compound  space group  system  method  remark  result
SrGaS3  P-1  (010) surface  ML-r2SCAN  -  surface energy σ 0.35 J m-2
Pnma Ca3SiO(100) on P-3m1 Sc2C(0001)  -  -  ML-r²SCAN+rVV10  this method failed a lab check  interfacial work of separation 1.09 J m-2
BiF5  C2/c  (110) surface  ML-r²SCAN+rVV10  -  surface energy σ 0.19 J m-2
Dy2Zn(SO4)2(HfO3)2  P-1, No. 2  at 300 K  ML-r2SCAN  -  κ_lat without phonon-isotope scattering 1.96 W/m·K